Estimates for ideal, clean interfaces

Crystal	Functional	Remark	Work of separation [J/m²]
I4/mmm VNi3(001) on R-3m BaSiF6(11-20)	ML-r2SCAN+rVV10	this method failed a lab check: work of separation	0.59
Zr$_2$Si(001) (I4/mcm) on a Ba$_2$ZrO$_4$(001) (I4/mmm) substrate	ML-r2SCAN+rVV10	this method failed a lab check: work of separation	1.33
In(101) on top of orthorhombic perovskite-structured LaGaO$_3$(100)	ML-r2SCAN+rVV10	this method failed a lab check: a work of adhesion's change between two substrates	0.91
Pmmn Ag3Sn(001) on Fm-3m CsH(110)	ML-r2SCAN+rVV10	this method failed a lab check: work of separation	0.74
Ti$_2$GaC(0001) (P6$_3$/mmc) on a MgBe$_2$N$_2$(0001) (P$\bar{3}$m1) substrate	ML-r2SCAN+rVV10	this method failed a lab check: work of separation	3.37
Y$_2$BiO$_2$(101) (I4/mmm) on a Hf$_5$Si$_3$(0001) (P6$_3$/mcm) substrate	ML-r2SCAN+rVV10	-	2.25
ScB$_2$(0001) (P6/mmm) on a Li$_2$Te(111) (Fm$\bar{3}$m) substrate	ML-r2SCAN+rVV10	this method failed a lab check: work of separation	0.96
BiGaO$_3$(001) (Pcca) on an AlN(10$\bar{1}$0) (P6$_3$mc) substrate	ML-r2SCAN+rVV10	-	1.86
PrMg(100) (Pm$\bar{3}$m) on a MoS$_2$(0001) (P6$_3$/mmc) substrate	ML-r2SCAN+rVV10	this method failed a lab check: work of separation	1.36
ScAs(100) (Fm$\bar{3}$m) on a VN(100) (Fm$\bar{3}$m) substrate	ML-r2SCAN+rVV10	-	1.17
PtGe$_2$(110) (Pnnm) on a NdCd(111) (Pm$\bar{3}$m) substrate	ML-r2SCAN+rVV10	-	2.58
P4/mmm MnIr(110) on Fd-3m YNi2(110)	ML-r2SCAN+rVV10	-	3.99
Tl(0001) on top of calcium hexaboride-structured YB$_6$(111)	ML-r2SCAN+rVV10	this method has passed no lab check, and failed one on pairs that react	0.74
LuNbO$_4$(110) (C2/c) on a BeO$_2$H$_2$(001) (P2$_1$2$_1$2$_1$) substrate	ML-r2SCAN+rVV10	-	0.97
P42/mnm MoO2(001) on Cmcm BaPd(010)	ML-r2SCAN+rVV10	-	1.28
CoS$_2$(100) (Pa$\bar{3}$) on a SiO$_2$(001) (P4$_1$2$_1$2) substrate	ML-r2SCAN+rVV10	this method failed a lab check: work of separation	0.85